{"compound": "Co (0001)/Nb-terminated aluminium diboride-structured NbB2 (0001) interface", "method": "ML-r2SCAN+rVV10", "remark": "this method failed a lab check", "work of separation [J/m2]": 5.20}
{"compound": "Pd (100) (Fm-3m)/HfO2 (111) (Fm-3m) interface", "method": "ML-r2SCAN+rVV10", "remark": "this method failed a lab check", "work of separation [J/m2]": 1.29}